This document contains no calculations or measurements, only machine-learned estimates of what each named method would give. Some random noise has been added.

The surrogate HSE06 functional places the pair dissociation energy (energy needed to split the neutral pair into isolated neutral defects) for Cr occupying one Ge site paired with substitutional Zn at nearest-neighbour distance in germanium at 0.2 eV.
The entry for a monovacancy with one Ga and three Zn substituted in its first shell in silicon records the surrogate HSE06 total binding energy (fully separated minus clustered, neutral charge states throughout) as about 6.2 eV.
The surrogate HSE06 prediction for the defect-pair binding energy (all species neutral, positive for attraction) of H occupying one Si site and the N-on-Ge substitution side by side in SiGe, ordered as zinc blende (the real alloy is random) is 2.5 eV.
At the surrogate HSE06 level, the binding energy for one W atom in an interstitial position directly beside Mn on the Si sublattice in SiGe, ordered as zinc blende (the real alloy is random) (remark: all defects neutral) is 2.6 eV.
Density functional theory with surrogate HSE06 puts the total binding energy for the vacancy-centred BAlV cluster in Ge (Fd-3m) (remark: all defects neutral) at about 0.84 eV.
Here the total binding energy (fully separated minus clustered, neutral charge states throughout) for a monovacancy with two B and two N substituted in its first shell in germanium is given by surrogate HSE06 as 3.6 eV.
This section concerns a single Cl atom replacing Si and an interstitial H atom side by side in Si (Fd-3m) (remark: all defects neutral), whose pair binding energy in surrogate HSE06 is about 2.35 eV.
